A fitted model's guesses for materials that may not exist.

* Ba3RhSe5 (P-62c): ML-r²SCAN G 19.8 GPa
* film of Fm-3m PtSn2(111) on P42/mnm tin dioxide (101): ML-r2SCAN+rVV10 with HSE06 band edges (remark: this method failed a lab check) n-type Schottky barrier -0.06 eV
* RuPdZnAl (100) surface (F-43m): ML-r²SCAN E_vac − EF 4.20 eV
* LuAl3O6 (C2/c): ML-r²SCAN electron effective mass m* 0.42 m₀